Estimated by a model fitted to DFT

compound	theory	remark	ideal work of separation [J m-2]
cubic Co2MnGa(110)/cubic PbTe(110) junction	surrogate r2SCAN+rVV10	this method failed a lab check: work of separation	1.4
Mo(110)–YOF(0001) (rhombohedral oxyfluoride structure) interface	surrogate r2SCAN+rVV10	this method failed a lab check: a work of adhesion's change between two substrates	0.6
orthorhombic YCrO3(110)/tetragonal RbAlF4(100) junction	surrogate r2SCAN+rVV10	-	1
P63/mmc YCuO2(11-22) on P63mc InN(11-20)	surrogate r2SCAN+rVV10	-	2
hexagonal YSi2(10-10)/cubic Y2C3(110) junction	surrogate r2SCAN+rVV10	-	2
orthorhombic TaB(010)/trigonal Se(10-10) junction	surrogate r2SCAN+rVV10	this method failed a lab check: work of separation	3.7
cubic Cu(111)/hexagonal Al5C3N(0001) junction	surrogate r2SCAN+rVV10	this method failed a lab check: work of separation	1.6
cubic Li2AgSb(110)/monoclinic GdNbO4(110) junction	surrogate r2SCAN+rVV10	-	1